However they are worded, all statements below give machine-learned estimates of the named method's results, not calculations or measurements. Some random noise has been added.

The surrogate r2SCAN value of the dopant segregation energy for the S interstitial at the buried interface of YTe-covered Si(111) (remark: an idealized interface) is -5.1 eV.
With exchange and correlation described by surrogate r2SCAN, the work of separation after relaxation for the interface between V(110) and NaF(001) (rock salt structure) containing an amount of N equivalent to 0.40 ML (remark: not checked against measurements) is 0.6 J/m².
If you need the complex binding energy (sum of the two neutral formation energies minus that of the neutral pair) for C on the N sublattice and S substituting for N in adjacent positions in the Si3N4 (P63/m) lattice, surrogate HSE06 gives 4.4 eV.
We report the surrogate r2SCAN+rVV10 relaxed separation work for Ta(110) in contact with TiN(110) (rock salt structure) across an interface containing O at a dose of 4.5e14 cm^-2 (remark: this method has passed no lab check, and failed one on pairs that react) as about 3.22 J/m².
At the surrogate r2SCAN level, the segregation energy (best interface site versus semiconductor bulk, negative values favour pile-up) for an interstitial Al atom at the interface between SrGe and Si(110) (remark: an idealized interface) is -2.8 eV.
The surrogate r2SCAN value of the work of separation (relaxed separated slabs minus the joined interface, per unit area, with the impurity on its preferred side) for the Mo(110)/X1 oxyorthosilicate-type La2SiO5(-101) interface after the addition of F at 1/4 monolayer coverage (remark: not checked against measurements) is 0.93 J/m2.
